triclinic C₁₂H₈CuN₅S₂ [P1̄, #2] / ML-r2SCAN+rVV10 / energy spacing of the two uppermost valence bands 0.09 eV